formula	symmetry	method	remark	predicted bandgap energy [eV]
Ba5La3Ti12Co3O36	I4/m	ML-r2SCAN+U	-	1.85
CsSnSe4	C2/m	ML-DFT-r2SCAN	-	0.94
C10H10FClN2OS	P-1	ML-r2SCAN+rVV10	-	3.20
Nb3WMo2	Imma	ML-DFT-r2SCAN	-	0.00
Ti13Nb5Ag3Hg9N2O46	R3	ML-DFT-r2SCAN	-	1.89
HoIn2Ni6RuPt26	P4/mmm	ML-DFT-r2SCAN	4f levels left out	0.00
Ti3Ir2Pd3	P-62m	ML-DFT-r2SCAN	-	0.00
AcPd2Te2	I4/mmm	ML-DFT-r2SCAN	-	0.00
Ba4Rh	Fdd2	ML-DFT-r2SCAN	-	0.00
CoIr4	P6_3/mmc	ML-DFT-r2SCAN	-	0.00
MgAl2Ti3O10	Cmc21	ML-r2SCAN+U	-	3.33
Ca7Er7BTe	R-3m	ML-DFT-r2SCAN	4f levels left out	0.00
Al3BiPd2Rh3	F222	ML-DFT-r2SCAN	-	0.00
BaLa5Ga3	I4/mmm	ML-DFT-r2SCAN	-	0.00
Ba3YBeCuO6	P-1	ML-DFT-r2SCAN	-	2.72
CuMg2Se6	P3_212	ML-r2SCAN+rVV10	-	0.00
Y12Bi3PSe8	P-3m1	ML-r2SCAN+rVV10	-	0.00
ScP3Se6	R-3m	ML-r2SCAN+rVV10	-	0.84
MgMo2O7	Pa-3	ML-r2SCAN+U	-	4.29
Si12H9BrFNO3	P-1	ML-r2SCAN+rVV10	-	2.32
ordered Cd0.5Zn0.5Sb0.5As0.5	Pca2_1	ML-DFT-r2SCAN	-	0.35
Ca3Sc5Zn3Ru	Cmmm	ML-DFT-r2SCAN	-	0.00
La2O5	Cmcm	ML-r2SCAN+D4	-	1.33
KTl2PuCl6	P2_1/c	ML-r2SCAN+U	-	2.16
NaAgPbCl4	Imma	ML-r2SCAN+rVV10	-	3.42
RbUBS4	P2_1/m	ML-DFT-r2SCAN	-	0.51
ZnTiAs2O6	Cm	ML-DFT-r2SCAN	-	3.13
TmSc6Ga6	Immm	ML-DFT-r2SCAN	4f levels left out	0.00
BaGaBiH	R-3m	ML-DFT-r2SCAN	-	0.00
Cu4SnO4	P2/c	ML-r2SCAN+rVV10	-	0.14
Mg2Rh5MnB2	P4/mbm	ML-DFT-r2SCAN	-	0.00
GaTi4Se4S4	F-43m	ML-r2SCAN+rVV10	-	0.00